the ScZrTa3C5(110) surface (I4mm, tetragonal) was studied in ML-r2SCAN, where its work function equals 3.54 eV. Na20Sn4Ge6Se25 (P21) was studied in ML-r2SCAN+rVV10 (remark: without LO-TO splitting), where its highest phonon wavenumber at q = 0 (without LO–TO splitting) equals 310 cm-1.